Rough figures, taken from calculations and perturbed at random.

Our approximate HSE06 hybrid DFT estimate of the E_bind (positive means attraction) for neutral pair from neutral constituents for the tellurium–silicon complex (Te_P–Si_Ga) in GaP is 1.24 eV.
With the approximate HSE06 hybrid DFT functional, the E_bind (positive means attraction) for neutral pair from neutral constituents for the oxygen–sulfur complex (O_i–S_O) in alpha-quartz SiO2 (P3_221) works out to about 2.4 eV.
The approximate PBE0 data give the (0/+1) defect level above the top of the valence band for the fluorine–lanthanum complex (F_i–La_Ca) in cubic CaF2 as about 1.58 eV.
For tetragonal HgCdTe2(001) [zincblende (100)] with an orthorhombic Ag3PS4(100) overlayer, the conduction band offset of Ag3PS4 with respect to HgCdTe2 expected from approximate r2SCAN+rVV10 with HSE06 band edges is 1.47 eV.
Approximate HSE06 hybrid DFT predicts the (0/+1) defect level below the bottom of the conduction band for the magnesium–fluorine complex (Mg_In–F_O) in bixbyite In2O3 (Ia-3) to be 2.2 eV.
Next is interstitial chromium (Cr_i) diffusion in fluorite-type CaF2 (charge state +1, unpaired electrons: 5) (remark: r2SCAN's barrier changed by -0.31 eV from the smaller supercell to the larger, so it may not be converged in the cell's size), where approximate r2SCAN meta-GGA puts the energy barrier for three-dimensional migration at about 1.1 eV.
Result for rock-salt NiO(100) with a half-Heusler VFeSb(100) overlayer, approximate r2SCAN+rVV10 level, work of separation: 3.79 J/m2.
What does approximate HSE06 hybrid DFT give for the E_bind (positive means attraction) for B_Ga^{0} + H_i^{+1} + e⁻ -> (B_Ga–H_i)^{0} of the hydrogen–boron complex (H_i–B_Ga) in GaAs? about 1.1 eV.
With exchange and correlation described by approximate r2SCAN meta-GGA, the (−1/0) defect level above the top of the valence band for the vacancy–scandium complex (V_C–Sc_Si) in 4H-SiC is about 1.9 eV.
Estimated E_bind (positive means attraction) for neutral pair from neutral constituents for the carbon–arsenic complex (C_Si–As_Si) in Si (approximate HSE06 hybrid DFT): 0.27 eV.
At the approximate r2SCAN+rVV10 with HSE06 band edges level, the conduction band offset of Rb2PtCl6 with respect to RbAu for Fm-3m Rb2PtCl6(110) on Pm-3m RbAu(110) is about 0.29 eV.
Based on approximate r2SCAN meta-GGA, the work of separation with slabs frozen at the interface geometry for the interface between crystalline Nb3TiC4 and amorphous ZrO2, interfacial oxygen 7 nm⁻² (remark: a learned potential made the glass) is estimated at about 3.38 J/m2.
[approximate r2SCAN meta-GGA] The migration barrier height along [1 -1 0] for F migration by the interstitial mechanism in TiO2 (P42/mnm, rutile, charge +1) (remark: At the highest saddle the closed shell isn't the lowest electronic state) is 2.50 eV.
The change in the band-edge discontinuities (silicon minus Si0.75Ge0.25) that approximate r2SCAN meta-GGA assigns to nitrogen occupying germanium or silicon sites at the interface of silicon grown on (001)-oriented Si0.75Ge0.25 (0.83×10¹⁴ per cm²) (remark: another sort of site lies lower; the alloy is an ordered stand-in; a nearly equal site gives another shift) is about 0.02 eV.
